Properties predicted by machine learning for materials that may not exist (not calculations).

Task: estimate the ML-HSE result for pekovite (SrSi2B2O8).
Answer: high-frequency dielectric constant 2.62

Q: What does ML-r²SCAN give for MgHfO2F2 (Cmmm)?
A: The high-frequency dielectric constant is 2.98.

Q: What does ML-r²SCAN give for NaCu2NbS4 (No. 40)?
A: The high-frequency dielectric constant ε∞ (r2SCAN) is 4.95.

Task: estimate the ML-HSE result for KBCF6 (No. 47).
Answer: high-frequency dielectric constant 1.86

Q: What does ML-HSE give for Ag3HfNbSi3O12 (No. 9)?
A: The high-frequency dielectric constant is 3.58.

Q: What does ML-r²SCANh give for Rb2ZnGe (No. 36)?
A: The high-frequency dielectric constant is 7.54.

Q: What does ML-r²SCAN give for ScYSe3 (No. 146)?
A: The high-frequency dielectric constant ε∞ (r2SCAN) is 7.68.

Q: What does ML-r²SCAN give for Ca2Cu3TaO6 (No. 12)?
A: The high-frequency dielectric constant is 4.88.

Q: What does ML-r²SCAN give for InGa3N4 (No. 31)?
A: The high-frequency dielectric constant ε∞ (r2SCAN) is 5.94.

Q: What does ML-HSE give for Li2Ti4Se9 (No. 165)?
A: The high-frequency dielectric constant is 14.0.

Task: estimate the ML-r²SCAN result for CaZrGeF2 (No. 156).
Answer: high-frequency dielectric constant 11.7

Q: What does ML-r²SCAN give for LiGaNd4O8 (No. 216)?
A: The high-frequency dielectric constant is 3.96.